Please note that all values here are machine-learned estimates of the indicated method's results, not actual calculations or measurements. Some random noise has been added.

At the ML-estimated HSE06 level, the pair binding energy (positive = bound) for neutral pair from neutral constituents for Li on Si's site next to Mg on Si's site in zinc-blende SiGe (F-43m, an ordered alloy) is 1.5 eV.
For the Sn-Cu pair (Sn<sub>Si</sub>–Cu<sub>i</sub>) in Si, ML-estimated HSE06 gives the pairing energy for neutral pair from neutral constituents (energy released on pairing) as 0.2 eV.
For a La$_{Si}$-Y$_{Ge}$ pair in zinc blende Si$_{0.5}$Ge$_{0.5}$ (an ordered alloy), the ML-estimated HSE06 binding energy (positive if bound) for neutral defects is 2.4 eV.
With exchange and correlation described by ML-estimated HSE06, the interstitial trapping energy (energy before capture minus energy after, neutral charge states throughout) for diamond cubic Si containing an extra B atom between lattice sites attached to a vacancy decorated with two Mg on adjacent substitutional sites is about 3.0 eV.
The entry for the defect in diamond-cubic Ge (Fd-3m) made by adding one Zr atom in an interstitial position to the Zn4V complex records the ML-estimated HSE06 trapping energy (energy released when the neutral cluster binds one more neutral interstitial) as 1.99 eV.
We report the ML-estimated HSE06 E_b (neutral defects, energy released on pairing) for Mnᵢ–Pdᵢ in germanium as 1.05 eV.
